| Formula | Space group | System | Method | Remark | Result |
|---|---|---|---|---|---|
| La$_3$NiRh | #12 | - | ML-r2SCAN meta-GGA | - | E$_{form}$ -0.4 eV atom⁻¹ |
| ScIr$_2$ in contact with GaN(0001) | - | - | ML-r2SCAN with HSE06 band edges | this method failed a lab check | n-type Schottky barrier height 0.9 eV |
| Fe$_{19}$Ge$_{15}$W$_2$Br$_3$ | #1 | (001) slab | ML-r2SCAN meta-GGA | - | ΔE$_{ads}$(NH$_2$) at the r²SCAN level -0.1 eV |
| β-Al$_{1.25}$In$_{0.5}$Ga$_{0.25}$O$_3$–β-Al$_{1.5}$In$_{0.25}$Ga$_{0.25}$O$_3$ heterointerface (substrate: β-Ga$_2$O$_3$(010)) | - | - | an ML model of a dielectric-dependent hybrid + spin-orbit coupling | this method failed a lab check | E$_v$(β-Al$_{1.25}$In$_{0.5}$Ga$_{0.25}$O$_3$) - E$_v$(β-Al$_{1.5}$In$_{0.25}$Ga$_{0.25}$O$_3$) 0.0 eV |
| hafnium(II) hydride | #139 | - | ML-r2SCAN meta-GGA | - | rigidity modulus 39 GPa |
| Rb$_2$HfMgCrBi$_2$O$_9$ | #40 | - | ML-r2SCAN meta-GGA | - | predicted electronic band gap 0.9 eV |
| cubic GeTe(110) covered by orthorhombic Ba$_2$ZnAs$_2$(110) | - | - | ML-r2SCAN+rVV10 | this method failed a lab check | interface separation energy 0.7 J m-2 |
| crystalline HfWN$_2$–a-HfO$_2$ interface, with 2 O/nm² at the interface | - | - | ML-r2SCAN meta-GGA | a learned potential made the glass | work of adhesion W$_{ad}$ for rigid separation 4.2 J m-2 |
| Pd(VF$_6$)$_2$ | #2 | - | ML-r2SCAN and r2SCAN+rVV10 | - | ε(0) 6.0 |
| CaBeAsP | #11 | - | ML-r2SCAN meta-GGA | - | direction-averaged coefficient of linear thermal expansion (CLTE) at room temperature 12 ppm/K |
| Ce(001) on top of C-terminated Ti$_3$AlC(001) (antiperovskite structure) | - | - | ML-r2SCAN+rVV10 | this method failed a lab check | work of interfacial separation per unit area 2.7 J m-2 |
| Cd$_2$Ti$_3$O$_8$ | #186 | - | ML-r2SCAN meta-GGA | - | ε(0) 45 |